compound	space group	system	method	remark	result
CoAl(110) on Al2SiO5(101) (andalusite structure)	-	-	ML-r2SCAN+rVV10	this method failed a lab check	W_sep 0.87 J/m^2
Li2Mn5F12	C2/m, #12	-	ML-HSE	-	clamped-ion dielectric permittivity ε(∞) 2.19
Ca8Ni9B24Pd3	Cm, #8	-	ML-r²SCAN	-	plasma energy 1.98 eV
Mn2OF3	Cmcm, #63	-	ML-r2SCAN+U	-	mh* 2.20 m_e
1L-GaTe supported on PdTe2	-	-	ML-r2SCAN+rVV10	-	unrelaxed W_sep 0.26 J/m^2
orthorhombic ScAlO3 (001)/cubic PbTe (110)	-	-	ML-r2SCAN+rVV10 with HSE06 band edges	-	valence band offset ΔEv (positive if lower in PbTe) -2.94 eV
Ir (001)–VN (001) interface	-	-	ML-r2SCAN+rVV10	this method failed a lab check	W_sep 3.14 J/m^2
CuP3	Pm-3m, #221	(1 1 1) slab	ML-RPBE	-	ΔE_C (RPBE) 3.50 eV
Na5InTe3	P21/c, #14	-	ML-DD-r2SCANH with spin-orbit coupling	-	estimated band gap 2.55 eV
AlGaSb2 (001) with a Zr overlayer	-	-	ML-r²SCAN	-	interface energy per unit area -0.66 J/m^2
BiV3O9	C2221, #20	T/K = 300	ML-r²SCAN	-	isotope-pure lattice thermal conductivity (LTC) 0.95 W/(m K)
La5Pd2Sn	I4/mcm, #140	-	ML-r²SCAN	-	formation enthalpy -0.69 eV/atom
amorphous Co97Mg3 oxide	-	-	ML-r2SCAN+rVV10	a learned potential made the glass	Young modulus 111 GPa
KLaTe2	R-3m, #166	N_Te, growth conditions giving the lowest defect formation energy	ML-r2SCAN+rVV10 with HSE06 band edges	further charges may be stable	formation energy with the Fermi level at midgap 1.48 eV
K2Pb3F8	C2/m	-	ML-HSE	-	clamped-ion dielectric permittivity ε(∞) 2.41
Na2CrSnAs3S9	P-3	-	ML-r2SCAN+rVV10	without LO-TO splitting	highest phonon wavenumber at q = 0 (without LO–TO splitting) 406 cm^-1
Zn2CdTe3	Cc, #9	Cd_Te	ML-HSE	further charges may be stable	(+/0) level relative to the valence band maximum 0.99 eV
film of monoclinic CuAl (001) on orthorhombic Ba5Sb4 (001)	-	-	ML-r2SCAN+rVV10 with HSE06 band edges	this method failed a lab check	electron Schottky barrier 0.34 eV
Pt (001)–NiSi2 (111) interface	-	-	ML-r2SCAN+rVV10	this method failed a lab check	W_sep 4.41 J/m^2
amorphous Ba48Sn26Hf26 oxide	-	-	ML-r2SCAN+rVV10	a learned potential made the glass	Young modulus 69 GPa
TiCu on ZnO(10-10)	-	-	ML-r2SCAN with HSE06 band edges	this method failed a lab check	electron Schottky barrier -0.27 eV
bilayer Sb4Te3S3	-	-	ML-r2SCAN+rVV10	this method failed a lab check	work of separation W_sep 0.301 J/m^2
InF3	P4/mbm	-	ML-r²SCAN	without LO-TO splitting	highest phonon wavenumber at q = 0 (without LO–TO splitting) 613 cm^-1
ZrIr2 on diamond(001)	-	-	ML-r2SCAN with HSE06 band edges	this method failed a lab check	electron Schottky barrier 4.13 eV
film of Pt3W on amorphous Al2O3	-	-	ML-r²SCAN	a learned potential made the glass; this method failed a lab check	effective workfunction Φ_eff 5.01 eV
Ra2ScNbO6	Fm-3m, #225	-	ML-r²SCAN	without LO-TO splitting	highest phonon wavenumber at q = 0 (without LO–TO splitting) 751 cm^-1
Ba3LaU3O13	P1, #1	(2 1 -4) slab	ML-r2SCAN+U+rVV10	-	E_vac − E_VBM 4.59 eV
Ba3RhTc2O9	P21/c, #14	-	ML-r²SCAN	-	mh* 4.1 m_e
Zn0.6875Cd0.3125S0.125Se0.875/AlAs0.9375Sb0.0625 on GaSb(001)	-	-	ML-HSE06 + spin-orbit coupling	this method failed a lab check	conduction band offset ΔEc (positive if lower in Zn0.6875Cd0.3125S0.125Se0.875) 0.37 eV
C10H4O9Sr2	C2/c, #15	-	ML-r2SCAN+rVV10	-	estimated band gap 3.48 eV
CaFe2O4-type BaDy2S4	-	-	ML-HSE	-	clamped-ion dielectric permittivity ε(∞) 5.31
C6H13ClN2	Cmc21, #36	carriers: holes	ML-HSE06 with spin-orbit coupling where it matters, averaged at 300 K	-	average hole effective mass (HSE06) 6.1 m_e